Na₂PO₃F (C2/c, #15), Mg_{Na} defect, at the chemical potential limit most favorable to the defect
functional: ML-r2SCAN with HSE06 band edges
remark: further charges may be stable
E_form (EF at midgap): 0.20 eV

MgSnAsP (I2₁2₁2₁, #24), Ge_{P} defect, at the chemical potential limit most favorable to the defect
functional: ML-r2SCAN+rVV10 with HSE06 band edges
remark: further charges may be stable
E_form (EF at midgap): 1.54 eV

Sr₂CuAsTe (P6₃/mmc, #194), V_{Te} defect, at the chemical potential limit most favorable to the defect
functional: ML-r2SCAN with HSE06 band edges
remark: further charges may be stable
E_form (EF at midgap): 2.36 eV

Mg3Al2N4 (C2/c), interstitial H
functional: an ML model of the study of a defect (r2SCAN, against HSE06's band edges)
remark: further charges may be stable
energy of formation of the defect with the Fermi energy at the gap centre, in the growth limit that favours it: 1.10 eV

Ca₆CoO₈ (Fm3̄m, #225), Fe_{Co} defect
functional: an ML model of the study of a defect (r2SCAN, against HSE06's band edges, with one trapped carrier's self-interaction removed)
remark: further charges may be stable
energy of formation of the defect with the Fermi energy at the gap centre, in the growth limit that favours it: 0.13 eV

Mg2Cd2TeO3 (C2), F on Te's site, in the growth that favours it most
functional: ML-r2SCAN+rVV10 with HSE06 band edges
remark: further charges may be stable
E_form (EF at midgap): 0.52 eV

Ag₂SnTeSe₂ (Cmc2₁, #36), Al_{Sn} defect, at the chemical potential limit most favorable to the defect
functional: ML-r2SCAN+rVV10 with HSE06 band edges
remark: further charges may be stable
E_form (EF at midgap): 0.48 eV

Zn4SeS3 (R3m), Gd on Zn's site, in the growth that favours it most
functional: ML-r2SCAN with HSE06 band edges
remark: further charges may be stable
E_form (EF at midgap): 1.07 eV

GaGeO3 (P-31m), S on O's site, in the growth that favours it most
functional: ML-r2SCAN with HSE06 band edges
remark: further charges may be stable
E_form (EF at midgap): 1.34 eV

C₁₀H₇ClN₂O₂ (P2₁, #4), Cl_{H} defect, at the chemical potential limit most favorable to the defect
functional: ML-r2SCAN with HSE06 band edges
remark: further charges may be stable
E_form (EF at midgap): 1.55 eV

SmAgTe₂ (P4̄2₁m, #113), Sm_{Te} defect, at the chemical potential limit most favorable to the defect
functional: ML-r2SCAN+rVV10 with HSE06 band edges
remark: further charges may be stable
E_form (EF at midgap): 4.05 eV

C12H18N2O2 (P-4), Si on C's site, in the growth that favours it most
functional: ML-r2SCAN with HSE06 band edges
remark: further charges may be stable
E_form (EF at midgap): 2.87 eV

HfS₂ (hafnium disulphide) (R3̄m, #166), F_{S} defect, at the chemical potential limit most favorable to the defect
functional: ML-r2SCAN+rVV10 with HSE06 band edges
remark: further charges may be stable
E_form (EF at midgap): 0.14 eV

Ca4Ta2O9 (P-3c1), interstitial Cl
functional: an ML model of the study of a defect (r2SCAN, against HSE06's band edges)
remark: further charges may be stable
energy of formation of the defect with the Fermi energy at the gap centre, in the growth limit that favours it: 2.72 eV

Al2SiO5 (Pnma), interstitial H, in the growth that favours it most
functional: ML-r2SCAN with HSE06 band edges
remark: further charges may be stable
E_form (EF at midgap): 1.39 eV

Hf2ON2 (I4/mmm), Se on N's site, in the growth that favours it most
functional: ML-r2SCAN with HSE06 band edges
remark: further charges may be stable
E_form (EF at midgap): 2.71 eV

BeTe (beryllium telluride) (P6₃mc, #186), P_{Te} defect, at the chemical potential limit most favorable to the defect
functional: ML-r2SCAN with HSE06 band edges
remark: further charges may be stable
E_form (EF at midgap): -0.16 eV

La₃Re₂O₉ (P1̄, #2), Reᵢ defect, at the chemical potential limit most favorable to the defect
functional: ML-r2SCAN with HSE06 band edges
remark: further charges may be stable
E_form (EF at midgap): 3.99 eV

Sm₂SiO₅ (Pnma, #62), Smᵢ defect, at the chemical potential limit most favorable to the defect
functional: ML-r2SCAN with HSE06 band edges
remark: further charges may be stable
E_form (EF at midgap): 2.74 eV

Ba₄GaAl₅WO₁₆ (I4̄m2, #119), W_{Al} defect, at the chemical potential limit most favorable to the defect
functional: ML-r2SCAN with HSE06 band edges
remark: further charges may be stable
E_form (EF at midgap): 0.27 eV

CdMoTeO6 (P-421m), interstitial Mn, in the growth that favours it most
functional: ML-r2SCAN+rVV10 with HSE06 band edges
remark: further charges may be stable
E_form (EF at midgap): 1.02 eV

Cd2TiO4 (P4122), Al on Ti's site, in the growth that favours it most
functional: ML-r2SCAN with HSE06 band edges
remark: further charges may be stable
E_form (EF at midgap): 0.77 eV

Mg2HgCdS4 (Pmm2), Mg vacancy, in the growth that favours it most
functional: ML-r2SCAN with HSE06 band edges
remark: further charges may be stable
E_form (EF at midgap): 2.05 eV

Y₆WO₁₂ (R3̄, #148), Nb_{W} defect, at the chemical potential limit most favorable to the defect
functional: ML-r2SCAN with HSE06 band edges
remark: further charges may be stable
E_form (EF at midgap): 0.18 eV